Approximate values from a learned model for possibly hypothetical materials (not simulated directly)

We ran ML-DFT-r2SCAN on Sr2Zn9GaIr3Pd (space group Cm, monoclinic) and found that its ħω_p is 3.75 eV. When a TiTe2(0001) (P-3m1)/NbIr3(111) (Pm-3m) stack is calculated with ML-r2SCAN+rVV10 (remark: this method failed a lab check), the separation work is 1.69 J/m^2. When the Ce3Pt3Bi4 (110) surface (space group I-43d, cubic) is calculated with ML-DFT-r2SCAN, the work function is 3.99 eV. When a substitutional In impurity at the Cd site in CdS (space group P6_3mc, hexagonal) is calculated with ML-r2SCAN+rVV10 with HSE06 band edges (remark: further charges may be stable), the (1+/0) charge transition level above the VBM is 2.16 eV. We ran ML-r2SCAN+U on Y2NbCu3Ni2O11 (space group C2/m, monoclinic) and found that its bulk modulus B is 172 GPa. When C30H41KO6Si (space group R3m, rhombohedral) is calculated with ML-DFT-HSE06, the predicted E_gap is 4.76 eV. We ran ML-DFT-r2SCAN on Mg2TiRh4Ge (space group P4/mmm, tetragonal) and found that its shear modulus G is 83 GPa. We ran ML-HSE06 + spin-orbit coupling on GaP/Al0.6875Ga0.3125As0.1875P0.8125 on GaP(001) (remark: this method failed a lab check) and found that its conduction band offset Ec(second layer) − Ec(first layer) is -0.42 eV. When Y7Zn21Si11As25 (space group P6_3/mmc, hexagonal) is calculated with ML-DFT-r2SCAN, the mh* is 0.46 m_0. We ran ML-HSE06 with spin-orbit coupling where it matters, averaged at 300 K on ZnAl2P2S (space group P3m1) and found that its avg. mh* at the HSE06 level is 0.71 m_0. We ran ML-DFT-r2SCAN on a Bi3Lu gate on SiO2 (remark: a learned potential made the glass; this method failed a lab check) and found that its EWF is 3.93 eV. When a-Nb0.64Hf0.31Ta0.05Ox is calculated with ML-r2SCAN with HSE06's shift (remark: a learned potential made the glass; this method failed a lab check), the predicted band gap energy by the Tauc method is 4.27 eV. We ran ML-DFT-r2SCAN on the (021) surface of Zr3P (space group Cmcm) and found that its surface formation energy is 1.89 J/m^2. When the Sc12TiGa3 (20-21) surface (space group P-6m2, hexagonal) is calculated with an ML model of the study of adsorption in HSE06 (starting from r2SCAN's structures), the hydrogen adsorption energy calculated with the HSE06 hybrid functional is -1.34 eV. We ran ML-DFT-r2SCAN on the (100) surface of Ni2Rh4Sn (space group I4/mmm) and found that its work function is 4.63 eV. We ran ML-DFT-r2SCAN on RbUS3 (space group P-1, triclinic) and found that its electronic dielectric permittivity εel (r2SCAN meta-GGA) is 5.68.